Estimates for ideal, clean interfaces

- bcc W(110)/hexagonal Sc5Si3(0001): ML-r2SCAN+rVV10 interface separation energy 4.1 J m-2
- Cmcm HfGe2(001) on Pm-3m Sc3InN(110): ML-r2SCAN+rVV10 interface separation energy 2.1 J m-2
- L12 HfIr3(110)/tetragonal NbTe4(100): ML-r2SCAN+rVV10 interface separation energy 2.3 J m-2
- tetragonal Ta3B2(110)/hcp Os(10-10): ML-r2SCAN+rVV10 interface separation energy 5.9 J m-2
- C15 LuIr2(100)/hexagonal Nb2AlC(0001): ML-r2SCAN+rVV10 interface separation energy 5 J m-2
- Zr(0001) on BaF2(110) (fluorite structure): ML-r2SCAN+rVV10 (remark: this method failed a lab check: a work of adhesion's change between two substrates) work of interfacial separation per unit area 0.9 J m-2
- CsCl-type PrCd(111)/tetragonal Ti5Si4(001): ML-r2SCAN+rVV10 interface separation energy 2.6 J m-2
- perovskite YCrO3(001)/cubic RbCaF3(110): ML-r2SCAN+rVV10 interface separation energy 1.3 J m-2
- WC-type ZrTe(10-10)/hexagonal LaZn5(10-10): ML-r2SCAN+rVV10 interface separation energy 1.4 J m-2
- fcc Cu(100)/cubic InP(110): ML-r2SCAN+rVV10 (remark: this method failed a lab check: work of separation) interface separation energy 1.7 J m-2
- tetragonal BaS3(100)/cubic InP(110): ML-r2SCAN+rVV10 interface separation energy 0.6 J m-2
- Fe(110)–rock salt-type MgO(001) interface: ML-r2SCAN+rVV10 (remark: this method failed a lab check: a work of adhesion's change between two substrates) work of interfacial separation per unit area 1.2 J m-2
- Pm-3m CoAl(110) on R-3m Ca2PI(10-14): ML-r2SCAN+rVV10 (remark: this method failed a lab check: work of separation) interface separation energy 1.1 J m-2
- cubic TiW(110) [bcc (110)]/cubic C(111): ML-r2SCAN+rVV10 (remark: this method failed a lab check: work of separation) interface separation energy 6.7 J m-2
- Ti(0001)–Ti-ended 211 MAX-type Ti2AlC(0001) interface: ML-r2SCAN+rVV10 (remark: this method has passed no lab check, and failed one on pairs that react) work of interfacial separation per unit area 4.3 J m-2
- monoclinic Nb2Se(001)/L12 ThRh3(110): ML-r2SCAN+rVV10 interface separation energy 2.7 J m-2